Approximate values: calculated results with some random noise added.

Modelling vanadium migration by the interstitial mechanism in Ge (Fd-3m, diamond-cubic, charge +1, unpaired electrons: 4) with approximate HSE06 hybrid DFT, one finds that the Em (3D) is about 0.41 eV.
For vacancy-assisted diffusion of substitutional Sn on Si sites in 4H-carborundum (P63mc, hexagonal, q = 0, unpaired electrons: 2), the Em in the (0 0 1) plane expected from approximate HSE06 hybrid DFT is about 6.6 eV.
In this work, the migration energy (Em) parallel to [0 0 1] for Ca interstitial migration in polar orthorhombic hafnium(IV) oxide (Pca21, orthorhombic, q = +2) (remark: r2SCAN's barrier changed by +0.47 eV from the smaller supercell to the larger, so it may not be converged in the cell's size) at the approximate r2SCAN meta-GGA level is 2.11 eV.
The approximate HSE06 hybrid DFT prediction for the Em (3D) of Hf interstitial migration in fluorite-type calcium difluoride (Fm-3m, cubic, q = +2, unpaired electrons: 2) is about 2.6 eV.
For reference, the approximate r2SCAN meta-GGA Em in the (0 0 1) plane for H interstitial migration in wurtzite beryllium monoxide (P63mc, hexagonal, q = +1) is about 1.35 eV.
Estimated Em (3D) for C migration by the interstitial mechanism in MgO (Fm-3m, rock-salt, charge +4) (approximate r2SCAN meta-GGA): 2.55 eV.
At the approximate r2SCAN meta-GGA level, the Em in the (0 0 1) plane for Ta interstitial migration in bulk 2H-moly disulfide (P63/mmc, hexagonal, q = 0, unpaired electrons: 5) (remark: In r2SCAN a form with the displaced host atom further from the guest, or the host further rearranged, lies up to 0.6 eV below the lowest compact form; If the spin changes on the way, to 1 unpaired electrons, the barrier in r2SCAN could be as low as 1.76 eV; If the spin changes on the way, to 3 unpaired electrons, the barrier in r2SCAN could be as low as 1.78 eV) is about 2.5 eV.
For vacancy-assisted diffusion of substitutional F on O sites in magnesium monoxide (q = +3) (remark: The guest and the vacancy have formal charges of one sign, so they may repel, and be kept together only by the definition), approximate r2SCAN meta-GGA gives the Em (3D) as about 2.1 eV.
The approximate r2SCAN meta-GGA result for the Em (3D) of Hf migration by the vacancy mechanism in InP (F-43m, zinc-blende, on In's site, paired with a vacancy of In, charge -2) is 2.01 eV.
The value we adopt for the approximate r2SCAN meta-GGA Em (3D) of vacancy-assisted diffusion of substitutional Ag on W sites in wolfram is 2.5 eV.
